{"formula": "VNb6Tl2Cl18", "sg": "R-3, no. 148", "case": "(10-17)-oriented surface, from the bulk band edges", "xc": "ML-HSE06", "E_vac − E_VBM [eV]": 5.0}
{"formula": "a-(SnO2)0.602(ZnO)0.323(Ga2O3)0.075", "xc": "ML-r2SCAN", "remark": "a learned potential made the glass", "static dielectric constant": 14}
{"formula": "GaFeSiO5", "sg": "Pnma, no. 62", "xc": "ML-r²SCAN+U", "shear modulus μ [GPa]": 66}
{"formula": "Al2CrF9", "sg": "P-3m1", "xc": "ML-r²SCAN+U", "bulk modulus B [GPa]": 122}
{"formula": "crystalline CoOsC2 on amorphous ZrO2", "xc": "ML-r2SCAN", "remark": "a learned potential made the glass", "unrelaxed W_sep [J/m2]": 1.7}
{"formula": "a-(ZrO2)0.815(TiO2)0.127(Ta2O5)0.058", "xc": "ML-r²SCAN+rVV10", "remark": "a learned potential made the glass", "Young's modulus (Y) [GPa]": 134}
{"formula": "Sc6P2Te3S", "sg": "C2/m, no. 12", "xc": "ML-r2SCAN", "formation energy per atom [eV per atom]": -1.6}
{"formula": "InBa2SbS5", "sg": "Cmc2_1, no. 36", "case": "antisite Sb on the Ba sublattice (Sb_Ba), at the chemical potential limit most favorable to the defect", "xc": "ML-r²SCAN+rVV10 with HSE06 band edges", "remark": "further charges may be stable", "E_form (E_F at midgap) [eV]": 0.5}
{"formula": "DyGaSi", "sg": "Cmcm", "case": "(011) surface", "xc": "ML-r2SCAN", "workfunction [eV]": 4.0}
{"formula": "W2Mo6HgMn2Zr2", "sg": "Cmmm, no. 65", "xc": "ML-r2SCAN", "bulk modulus B [GPa]": 178}
{"formula": "Al3GaN4", "sg": "P-43m, no. 215", "case": "As at the Al position (As_Al), at the chemical potential limit most favorable to the defect", "xc": "ML-r²SCAN with HSE06 band edges", "remark": "further charges may be stable", "E_form (E_F at midgap) [eV]": 2.9}
{"formula": "FeBa3As2O9", "sg": "C2/m, no. 12", "xc": "ML-r²SCAN+U", "bulk modulus B [GPa]": 98}
{"formula": "Ru2ZrHfO4", "sg": "C2/m, no. 12", "xc": "ML-r2SCAN", "predicted bandgap [eV]": 0.0}
{"formula": "Ag (111) in contact with spinel-type MgGa2O4 (001)", "xc": "ML-r²SCAN+rVV10 with HSE06 band edges", "electron barrier height [eV]": 1.5}
{"formula": "Ni2BeAs2SO11", "sg": "C2/c, no. 15", "case": "(10-1)-oriented surface", "xc": "ML-r2SCAN", "E_vac − E_VBM [eV]": 7.4}
{"formula": "PuCrCsS3", "sg": "Cmcm, no. 63", "xc": "ML-r²SCAN+rVV10", "shear modulus μ [GPa]": 23}